A fitted model's guesses for materials that may not exist (not simulated directly).

ML-r²SCAN run on amorphous Hf65Ba35 (remark: a learned potential made the glass; the modulus is about 15% above a fully relaxed glass's) finished: Young modulus = 30 GPa